* NdCd(100) deposited on cubic GeTe(100): ML-r2SCAN+rVV10 with HSE06 band edges (remark: this method failed a lab check; 4f levels left out) p-SBH 0.0 eV
* V3Si(100) deposited on MgSe2(100): ML-r2SCAN+rVV10 with HSE06 band edges (remark: this method failed a lab check) p-SBH 1.3 eV